Neural-network predictions for materials that may not exist.

NbV2Co24S24 (Fm-3m) was studied in ML-r2SCAN, where its Drude plasma frequency equals 1.17 eV.